A fitted model's guesses

compound  space group  functional  predicted band gap [eV]
GdNiSb  P6_3/mmc  ML-r²SCAN  0.00